- Li2Si2B6Te2As3 [C2/c], Li_i defect, defect formation energy minimized over growth conditions: ML-r2SCAN with HSE06 band edges (remark: further charges may be stable) formation energy with the Fermi level at midgap 0.9 eV
- In2CoHg3Bi6Se16 [C2/c], Se vacancy, in the growth that favours it most: ML-r2SCAN+rVV10 with HSE06 band edges (remark: further charges may be stable) formation energy with the Fermi level at midgap 0.8 eV
- lanthanum bismuth aluminum sulfide LaBi2Al5S12 [I41/acd], In_S defect, defect formation energy minimized over growth conditions: ML-r2SCAN+rVV10 with HSE06 band edges (remark: further charges may be stable) formation energy with the Fermi level at midgap 2.3 eV
- ordered inverse spinel zinc orthostannate [P4122], I_O defect, defect formation energy minimized over growth conditions: ML-r2SCAN with HSE06 band edges (remark: further charges may be stable) formation energy with the Fermi level at midgap 1.3 eV
- cadmium beryllium selenide Cd3BeSe4 [P-43m], Mo_Be defect, defect formation energy minimized over growth conditions: ML-r2SCAN+rVV10 with HSE06 band edges (remark: further charges may be stable) formation energy with the Fermi level at midgap 1.3 eV
- NaP10 [P-1], S on P's site, in the growth that favours it most: ML-r2SCAN+rVV10 with HSE06 band edges (remark: further charges may be stable) formation energy with the Fermi level at midgap 1.0 eV
- K2ZnSnSe2S2 [C2], O on Se's site, in the growth that favours it most: ML-r2SCAN with HSE06 band edges (remark: further charges may be stable) formation energy with the Fermi level at midgap 0.9 eV
- Ga2SiTe5 [Cmc21], Te_Ga defect, defect formation energy minimized over growth conditions: ML-r2SCAN+rVV10 with HSE06 band edges (remark: further charges may be stable) formation energy with the Fermi level at midgap 1.1 eV
- ordered Ga0.5Al0.5P [R3m], Al_i defect, defect formation energy minimized over growth conditions: ML-r2SCAN with HSE06 band edges (remark: further charges may be stable) formation energy with the Fermi level at midgap 3.7 eV
- Sr3BN3 [P4/mmm], Sr_i defect, defect formation energy minimized over growth conditions: ML-r2SCAN with HSE06 band edges (remark: further charges may be stable) formation energy with the Fermi level at midgap 3.5 eV
- In7GeIrO8 [F-43m], F_O defect, defect formation energy minimized over growth conditions: ML-r2SCAN with HSE06 band edges (remark: further charges may be stable) formation energy with the Fermi level at midgap -0.6 eV
- CdAlSbS [R3m], N_S defect, defect formation energy minimized over growth conditions: ML-r2SCAN+rVV10 with HSE06 band edges (remark: further charges may be stable) formation energy with the Fermi level at midgap 3.1 eV
- ordered CdTe0.25Se0.75 [R3m], As_Se defect, defect formation energy minimized over growth conditions: ML-r2SCAN+rVV10 with HSE06 band edges (remark: further charges may be stable) formation energy with the Fermi level at midgap 0.5 eV
- LaPS4 [I41/acd], O_S defect, defect formation energy minimized over growth conditions: ML-r2SCAN+rVV10 with HSE06 band edges (remark: further charges may be stable) formation energy with the Fermi level at midgap 0.5 eV
- strontium lutetium sulfide Sr2Lu2S5 [Ima2], Li_Sr defect, defect formation energy minimized over growth conditions: ML-r2SCAN with HSE06 band edges (remark: further charges may be stable) formation energy with the Fermi level at midgap 0.3 eV
- Mg2ZnAs2 [P21/m], interstitial Ti, in the growth that favours it most: ML-r2SCAN with HSE06 band edges (remark: further charges may be stable) formation energy with the Fermi level at midgap 2.2 eV
- Ag6GeO4(SO4) [I41/amd], Fe_Ge defect: an ML model of the study of a defect (r2SCAN, against HSE06's band edges) (remark: further charges may be stable) mid-gap defect formation energy in the most favourable chemical-potential limit 1.1 eV
- thallium silver telluride TlAgTe3 [C2/c], Tl_i defect, defect formation energy minimized over growth conditions: ML-r2SCAN+rVV10 with HSE06 band edges (remark: further charges may be stable) formation energy with the Fermi level at midgap 1.0 eV
- Ba3ZnNb2O9 (barium zinc niobate) [P-3m1], Li_Zn defect, defect formation energy minimized over growth conditions: ML-r2SCAN with HSE06 band edges (remark: further charges may be stable) formation energy with the Fermi level at midgap -0.3 eV
- ordered Mg0.5Zn0.5Se [P-4m2], V_Zn defect, defect formation energy minimized over growth conditions: ML-r2SCAN with HSE06 band edges (remark: further charges may be stable) formation energy with the Fermi level at midgap 1.6 eV
- MgAl2O(BO3)2 [R32], V_O defect, defect formation energy minimized over growth conditions: ML-r2SCAN with HSE06 band edges (remark: further charges may be stable) formation energy with the Fermi level at midgap 2.1 eV
- Sb2TeSe2 [R3m], interstitial C, in the growth that favours it most: ML-r2SCAN+rVV10 with HSE06 band edges (remark: further charges may be stable) formation energy with the Fermi level at midgap 3.5 eV
- MgTi(PO4)2 [C2/m], Si on P's site: an ML model of the study of a defect (r2SCAN, against HSE06's band edges) (remark: further charges may be stable) mid-gap defect formation energy in the most favourable chemical-potential limit 1.3 eV
- HgZn3Te4 [Pmn21], Ag on Zn's site: an ML model of the study of a defect (r2SCAN+rVV10, against HSE06's band edges) (remark: further charges may be stable) mid-gap defect formation energy in the most favourable chemical-potential limit 0.0 eV